# Approximate values from a learned model for possibly hypothetical materials

| Formula | Symmetry | Theory | Result |
|---|---|---|---|
| Bi3ZnBa | #31 | ML-r2SCAN+rVV10 | plasma energy 3.70 eV |
| Al2VNb3 | #164 | ML-DFT-r2SCAN | unscreened plasma frequency ωp from the r²SCAN functional 2.45 eV |
| LaIr4Nb8Si | P4mm | ML-DFT-r2SCAN | plasma energy 3.47 eV |
| Co9MoV2 | #160 | ML-DFT-r2SCAN | plasma energy 2.76 eV |
| ordered CaNi3In0.5Al0.5 | #12 | ML-DFT-r2SCAN | plasma energy 2.97 eV |
| ordered Ba0.3Sr0.6Ca0.1 | #11 | ML-DFT-r2SCAN | plasma energy 1.14 eV |
| Au2IrBa6 | #58 | ML-DFT-r2SCAN | plasma energy 1.70 eV |
| PtYCaSe | #160 | ML-r2SCAN+rVV10 | plasma energy 3.35 eV |
| Ag5SrS4 | #71 | ML-DFT-r2SCAN | plasma energy 2.22 eV |
| HgLa2Sb4 | #115 | ML-r2SCAN+rVV10 | plasma energy 4.10 eV |
| PdNb2Se5 | #12 | ML-DFT-r2SCAN | plasma energy 1.26 eV |
| Rh4LaBa2Sb3 | #115 | ML-DFT-r2SCAN | plasma energy 2.41 eV |
| AuPd3Zn4Zr14 | #139 | ML-DFT-r2SCAN | plasma energy 2.52 eV |
| RuTi12N3O4 | #53 | ML-DFT-r2SCAN | plasma energy 2.41 eV |
| Pd5Co4 | #139 | ML-DFT-r2SCAN | plasma energy 5.75 eV |
| La2Ni5H14Pd5 | #36 | ML-DFT-r2SCAN | plasma energy 2.33 eV |
| HfZn2 | Fd-3m | ML-DFT-r2SCAN | plasma energy 4.30 eV |
| Zr4Sc3Ni8BiRu4 | C2/m | ML-DFT-r2SCAN | plasma energy 2.42 eV |
| Al3CuY4 | #166 | ML-DFT-r2SCAN | plasma energy 3.13 eV |
| BeCu2Y2C | #71 | ML-DFT-r2SCAN | plasma energy 3.94 eV |
| Hf2Ti10Al9Fe2 | P-4 | ML-DFT-r2SCAN | plasma energy 1.57 eV |
| LaFe4Sn6 | I-42m | ML-DFT-r2SCAN | plasma energy 1.56 eV |
| Co2ScBaSe5 | #123 | ML-r2SCAN+rVV10 | plasma energy 1.92 eV |
| Hf4V3Ni3As8Au2 | P-1 | ML-DFT-r2SCAN | plasma energy 1.56 eV |
| Ag4Zn7AlGe | #187 | ML-DFT-r2SCAN | plasma energy 5.94 eV |
| Y6Ca7 | R-3m | ML-DFT-r2SCAN | plasma energy 1.43 eV |
| La2Zr3Yb | #42 | ML-DFT-r2SCAN | unscreened plasma frequency ωp from the r²SCAN functional 2.68 eV |
| Ni7CoSi8 | #8 | ML-DFT-r2SCAN | plasma energy 4.08 eV |
| Ni3Ti2P2S | #11 | ML-DFT-r2SCAN | plasma energy 2.17 eV |
| ZnRhMg6 | #139 | ML-DFT-r2SCAN | plasma energy 5.98 eV |
| Hf2Fe6P7Ru6 | Cmm2 | ML-DFT-r2SCAN | plasma energy 1.57 eV |
| Pt5Zn11 | #221 | ML-DFT-r2SCAN | plasma energy 5.56 eV |